Compound & Space group & Method & ħω_p [eV] \\
\hline
Lu5RhAu9 & I4mm & ML-r2SCAN & 3.6 \\
Rh5GaAl2 & Pbam & ML-r2SCAN & 3.1 \\